# ML estimates for real and hypothetical materials

## rhombohedral La4Cd2PdPtO12 (space group R3, rhombohedral)
ML-DFT-r2SCAN results
ΔEf: -2.32 eV per atom

## LuVO3 perovskite
ML-DFT-r2SCAN results
ΔEf: -3.31 eV per atom